Machine-learning estimates, not calculations

| compound | symmetry | case | theory | result |
|---|---|---|---|---|
| zircon-type hafnium silicate | - | silicon vacancy complexed with an interstitial cobalt atom (V(Si)–Coᵢ) | ML-predicted HSE06 | complex binding energy (energy released on pairing) for V(Si)′′′ + Coᵢ•• -> (V(Si)–Coᵢ)′ 5.5 eV |
| β-gallium(III) oxide | C2/m | aluminum atom occupying a gallium lattice site complexed with a cadmium atom occupying a gallium lattice site (Al(Ga)–Cd(Ga)) | surrogate HSE06 | complex binding energy (energy released on pairing) for neutral defects 0.07 eV |
| zincblende gallium phosphide | - | gallium vacancy complexed with an interstitial sodium atom (V(Ga)–Naᵢ) | ML-estimated HSE06 | complex binding energy (energy released on pairing) for V(Ga)′′′ + Naᵢ• -> (V(Ga)–Naᵢ)′′ 2.01 eV |
| tetragonal rutile tin dioxide | - | titanium atom occupying a tin lattice site complexed with an interstitial vanadium atom | ML-estimated HSE06 | complex binding energy (energy released on pairing) for neutral defects 0.44 eV |
| bixbyite indium(III) oxide | - | oxygen vacancy complexed with an interstitial vanadium atom | ML-predicted HSE06 | complex binding energy (energy released on pairing) for Fermi level at the host's own trapped hole's level -1.62 eV |
| 2H-molybdenum disulphide | - | interstitial potassium atom complexed with an interstitial lithium atom (Kᵢ–Liᵢ) | ML-predicted HSE06 | complex binding energy (energy released on pairing) for neutral defects -0.32 eV |
| o-hafnia | Pca2₁ | niobium atom occupying a hafnium lattice site complexed with a titanium atom occupying a hafnium lattice site (Nb(Hf)–Ti(Hf)) | surrogate HSE06 | complex binding energy (energy released on pairing) for Nb(Hf)• + Ti(Hf)′ -> (Nb(Hf)–Ti(Hf))× 0.31 eV |
| zincblende gallium arsenide | F-43m | sulfur atom occupying an arsenic lattice site complexed with an interstitial fluorine atom (S(As)–Fᵢ) | surrogate HSE06 | complex binding energy (energy released on pairing) for S(As)• + Fᵢ′ -> (S(As)–Fᵢ)× 0.54 eV |
| cubic yttria | - | lithium atom occupying an yttrium lattice site complexed with an interstitial chlorine atom (Li(Y)–Clᵢ) | ML-HSE06 | complex binding energy (energy released on pairing) for Li(Y)′′ + Clᵢ• -> (Li(Y)–Clᵢ)′ 1.71 eV |
| zincblende Si₀.₅Ge₀.₅ | - | boron atom occupying a germanium lattice site complexed with a hydrogen atom occupying a germanium lattice site (B(Ge)–H(Ge)), long-range-ordered alloy | estimated HSE06 | complex binding energy (energy released on pairing) for B(Ge)′ + H(Ge)′ + 2 h⁺ -> (B(Ge)–H(Ge))× -0.25 eV |
| alpha-quartz silica | - | interstitial lithium atom complexed with an interstitial nitrogen atom (Liᵢ–Nᵢ) | ML-HSE06 | complex binding energy (energy released on pairing) for Fermi level at the valence band maximum -1.64 eV |
| C | Fd-3m | Ag on C's site next to S on C's site | estimated HSE06 | complex binding energy (energy released on pairing) for Fermi level at the conduction band minimum 3.13 eV |
| wurtzite AlN | P63mc | Mn on Al's site next to a vacancy of Al | ML-estimated HSE06 | complex binding energy (energy released on pairing) for neutral defects 0.72 eV |
| monoclinic ordered Hf₀.₅Zr₀.₅O₂ | Pc | calcium atom occupying a zirconium lattice site complexed with the oxygen vacancy (Ca(Zr)–V(O)), long-range-ordered alloy | estimated HSE06 | complex binding energy (energy released on pairing) for Ca(Zr)× + V(O)•• -> (Ca(Zr)–V(O))•• 0.91 eV |
| antiferrodistortive STO | - | tungsten atom occupying a titanium lattice site complexed with an yttrium atom occupying a titanium lattice site (W(Ti)–Y(Ti)) | estimated HSE06 | complex binding energy (energy released on pairing) for Fermi level at the host's own trapped hole's level 0 eV |
| cubic scandia | - | phosphorus atom occupying an oxygen lattice site complexed with an interstitial vanadium atom | ML-HSE06 | complex binding energy (energy released on pairing) for P(O)× + vanadiumᵢ•• -> (P(O)–vanadiumᵢ)•• 1.69 eV |
| theta-aluminum oxide | - | zinc atom occupying an aluminum lattice site complexed with an interstitial hydrogen atom (Zn(Al)–Hᵢ) | ML-predicted HSE06 | complex binding energy (energy released on pairing) for neutral defects 5.42 eV |
| wurtzite gallium nitride | - | molybdenum atom occupying a gallium lattice site complexed with an interstitial lithium atom (Mo(Ga)–Liᵢ) | ML-estimated HSE06 | complex binding energy (energy released on pairing) for Mo(Ga)× + Liᵢ• + e⁻ -> (Mo(Ga)–Liᵢ)× 0.41 eV |
| cubic aluminum arsenide | - | beryllium atom occupying an aluminum lattice site complexed with an indium atom occupying an aluminum lattice site (Be(Al)–In(Al)) | ML-estimated HSE06 | complex binding energy (energy released on pairing) for neutral defects 0.05 eV |
| diamond-cubic Ge | Fd-3m | P on Ge's site next to S on Ge's site | ML-predicted HSE06 | complex binding energy (energy released on pairing) for P(Ge)• + S(Ge)× + 2 e⁻ -> (P(Ge)–S(Ge))′ 0.94 eV |
| monoclinic IGZO | P2/m | tungsten atom occupying a gallium lattice site complexed with an interstitial beryllium atom (W(Ga)–Beᵢ), long-range-ordered alloy | ML-estimated HSE06 | complex binding energy (energy released on pairing) for W(Ga)• + Beᵢ•• -> (W(Ga)–Beᵢ)••• -0.58 eV |
| α-quartz germania | P3₁21 | arsenic atom occupying an oxygen lattice site complexed with a carbon atom occupying an oxygen lattice site (As(O)–C(O)) | ML-predicted HSE06 | complex binding energy (energy released on pairing) for Fermi level at the conduction band minimum -0.02 eV |
| orthorhombic disilicon dinitride oxide | Cmc2₁ | sodium atom occupying a silicon lattice site complexed with an interstitial potassium atom (Na(Si)–Kᵢ) | ML-estimated HSE06 | complex binding energy (energy released on pairing) for Na(Si)′′ + Kᵢ• -> (Na(Si)–Kᵢ)′ 2.4 eV |
| cubic indium phosphide | F-43m | cadmium atom occupying an indium lattice site complexed with a niobium atom occupying an indium lattice site (Cd(In)–Nb(In)) | ML-predicted HSE06 | complex binding energy (energy released on pairing) for Cd(In)′ + Nb(In)× -> (Cd(In)–Nb(In))′ 0.05 eV |
| wurtzite BeO | P63mc | La on Be's site next to interstitial Cr | ML-predicted HSE06 | complex binding energy (energy released on pairing) for La(Be)• + Crᵢ• -> (La(Be)–Crᵢ)•• -0.39 eV |
| c-silicon | - | interstitial iron atom complexed with an interstitial iron atom (Feᵢ–Feᵢ) | surrogate HSE06 | complex binding energy (energy released on pairing) for Feᵢ× + Feᵢ• -> (Feᵢ–Feᵢ)• 0.34 eV |
| β-silicon carbide | - | carbon on the silicon site complexed with an interstitial chromium atom (C(Si)–Crᵢ) | ML-HSE06 | complex binding energy (energy released on pairing) for neutral defects 1.75 eV |
| 2H-WSe2 | P63/mmc | C on Se's site next to Ti on W's site | ML-estimated HSE06 | complex binding energy (energy released on pairing) for C(Se)× + Ti(W)′ -> (C(Se)–Ti(W))′ 0.19 eV |
| c-boron arsenide | - | chlorine atom occupying an arsenic lattice site complexed with a fluorine atom occupying an arsenic lattice site (Cl(As)–F(As)) | ML-HSE06 | complex binding energy (energy released on pairing) for neutral defects 1.68 eV |
| α-tin monoxide | P4/nmm | indium atom occupying a tin lattice site complexed with an indium atom occupying a tin lattice site (In(Sn)–In(Sn)) | estimated HSE06 | complex binding energy (energy released on pairing) for In(Sn)′ + In(Sn)′ -> (In(Sn)–In(Sn))′′ -0.23 eV |
| monoclinic ZrO2 | P21/c | Ag on Zr's site next to Cu on Zr's site | ML-estimated HSE06 | complex binding energy (energy released on pairing) for Fermi level at the host's own trapped hole's level 0.62 eV |
| MgO | Fm-3m | Mn on Mg's site next to a vacancy of Mg | estimated HSE06 | complex binding energy (energy released on pairing) for Mn(Mg)•• + V(Mg)× -> (Mn(Mg)–V(Mg))•• 1.36 eV |